These calculated values have been blurred a little, so none is exact

Q: What does approximate HSE06 give for B on Al's site next to Hf on Al's site in wurtzite AlN [P63mc]?
A: The (+2/+1) CTL above the VBM is 0.06 eV.